Approximate values from a learned model for possibly hypothetical materials (not simulated directly):

ML-r2SCAN with HSE06 band edges run on Mg₂Er/H-terminated diamond(001) metal-semiconductor junction (remark: this method failed a lab check; 4f levels left out) finished: electron Schottky barrier = 4.56 eV
ML-DFT (r2SCAN) run on EuIrPt₂ [Cmcm, no. 63] finished: incompressibility = 163 GPa
ML-HSE06+SOC run on HgₓMg₁₋ₓSe (x = 0.375)–In₀.₃₇₅Ga₀.₆₂₅As₀.₈₁₂₅Sb₀.₁₈₇₅ heterointerface, (001) orientation, at the in-plane lattice constant of InP (remark: this method failed a lab check) finished: valence band offset Ev(Hg₀.₃₇₅Mg₀.₆₂₅Se) − Ev(In₀.₃₇₅Ga₀.₆₂₅As₀.₈₁₂₅Sb₀.₁₈₇₅) = -1.13 eV
an ML model of the study of adsorption in HSE06 (starting from r2SCAN's structures) run on Tb₃Tl₂Ga₁₀Ni₃Ge₂ [P-1, no. 2], (010) slab finished: hybrid-DFT (HSE06) adsorption energy for *O = -0.22 eV
an ML model of the study of adsorption in HSE06 (starting from r2SCAN's structures) run on Cu28Au12Fe2C21 [P-1], (001) surface finished: hybrid-DFT (HSE06) adsorption energy for *H = 0.02 eV
ML-r2SCAN+rVV10 run on HfSiS/monolayer ZrNCl finished: work of separation without relaxation = 0.24 J m-2
ML-r2SCAN+rVV10 run on amorphous Sr₀.₆₈Hf₀.₂₁Al₀.₁₁O₀.₈₈₉N₀.₂₅₁ (remark: a learned potential made the glass) finished: ΔEf = -2.80 eV/atom
ML-DFT (r2SCAN) run on S₃Al₂H₉ [P6₃/mmc, no. 194] finished: hole effective mass = 2.26 m_e
ML-r2SCAN+rVV10 run on amorphous 89.4SrO·6.4La₂O₃·4.3SiO₂ (remark: a learned potential made the glass) finished: material density = 4.60 g/cm3
ML-r2SCAN+rVV10 with HSE06 band edges run on C2/c PrNbO4(010) on P21/c Ca3WO6(001) (remark: 4f levels left out) finished: valence band offset Ev(PrNbO₄) − Ev(Ca₃WO₆) = -0.28 eV
ML-r2SCAN with HSE06 band edges run on distrontium stannate [Cmce, no. 64], La_Sr, at the allowed chemical potentials that minimize its formation energy (remark: further charges may be stable) finished: formation energy with the Fermi level at midgap = -0.74 eV
an ML model of the study of a defect (r2SCAN, against HSE06's band edges, with one trapped carrier's self-interaction removed) run on cadmium metatitanate [R3m, no. 160], F_O (remark: further charges may be stable) finished: ΔHf of the defect at EF = E_VBM + Eg/2 in its most favorable growth limit = -0.86 eV
ML-r2SCAN+rVV10 run on Pm-3m HoTl(110) on Fm-3m TiN(100) (remark: this method failed a lab check) finished: ideal work of separation (W_sep) = 1.64 J m-2
ML-DFT (r2SCAN) run on TiCa₅ [Cmmm, no. 65] finished: shear modulus of elasticity = 11.1 GPa
ML-HSE06+SOC run on In₀.₃₇₅Ga₀.₆₂₅As₀.₇₅P₀.₂₅–InAs₁₋ₓSbₓ (x = 0.125) heterointerface, (110) orientation, at the in-plane lattice constant of AlAs₀.₄₃₇₅P₀.₅₆₂₅ (remark: this method failed a lab check) finished: valence band offset Ev(In₀.₃₇₅Ga₀.₆₂₅As₀.₇₅P₀.₂₅) − Ev(InAs₀.₈₇₅Sb₀.₁₂₅) = -0.57 eV
ML-DFT-PBEsol run on MgAl₃ [I4/mmm, no. 139] finished: ρ(300 K) = 3.81 uOhm cm
ML-DFT (r2SCAN) run on La₃Cu₄Al₄ [Immm, no. 71], (112) slab finished: vacuum work function = 3.44 eV
ML-HSE06 with spin-orbit coupling where it matters, over all directions run on BaTiSiO5 [P212121], carriers: electrons finished: CBM effective mass = 3.0 m_e
ML-DFT (r2SCAN) run on Mn₂PtCu₈ [C2/m, no. 12] finished: predicted band gap = 0.00 eV
ML-r2SCAN+rVV10 run on Pb2Sb3Cl [C2/m] finished: incompressibility = 32.3 GPa
ML-DFT (r2SCAN) run on BaMn7Re7F45 [R-3m] finished: CBM effective mass = 23.6 m_e
ML-hybrid DFT (HSE06) run on ordered Ba₀.₅Ca₂.₅As₂ [C2/m, no. 12], (10-1) slab, from the bulk band edges finished: ionisation energy = 3.30 eV
ML-DFT (r2SCAN) run on NaWF6 [R-3m] finished: hole effective mass = 24.7 m_e
ML-DFT (r2SCAN) run on CuHf on amorphous ZrO2 (remark: a learned potential made the glass; this method failed a lab check) finished: effective work function (EWF) = 3.74 eV
ML-DFT (r2SCAN) run on Hf₃Ti₆B₄AsN₃ [Pnma, no. 62], (211) slab finished: vacuum work function = 3.69 eV
ML-DFT (r2SCAN) run on Rb2SnO2 [P21/c], (100) surface finished: ionisation energy = 2.95 eV
ML-DFT (r2SCAN) run on ScZr3C2S2 [P3m1], neutral C vacancy, C-rich finished: E_f = 2.76 eV
ML-DFT (r2SCAN) run on Cd₃Ta on top of a-SiO₂ (remark: a learned potential made the glass) finished: ideal work of separation with unrelaxed surfaces = 0.18 J m-2
ML-r2SCAN+rVV10 run on bilayer SnBi2Se4 (remark: this method failed a lab check) finished: work of adhesion (Wad) = 0.297 J m-2
ML-hybrid DFT (HSE06) run on amorphous Sb oxynitride with 28% N (remark: a learned potential made the glass) finished: predicted band gap including tail states = 2.58 eV
ML-r2SCAN+rVV10 run on Mg(10-10)/monolayer MoSSe (S side down) finished: work of separation without relaxation = 0.71 J m-2
ML-DFT (r2SCAN) run on V₅Si₃/GaN(10-10) metal-semiconductor junction finished: specific interface energy γi = 2.18 J m-2